Surrogate-model predictions

Task: estimate the estimated HSE06 hybrid DFT result for a Ta–Ge defect pair (Ta_Al–Ge_Al) in α-aluminium oxide (space group R-3c).
Answer: complex binding energy (positive = bound) for Ge_Al[+] + Ta_Al[2+] ⇌ (Ge_Al–Ta_Al)[3+] -0.82 eV

Q: What does ML-HSE06 hybrid DFT give for a vacancy–vacancy defect pair (V_Hf–V_Hf) in monoclinic hafnium dioxide (remark: shallow levels aren't counted)?
A: The charge-state transition level (4−/3−) referenced to the VBM is 2.26 eV.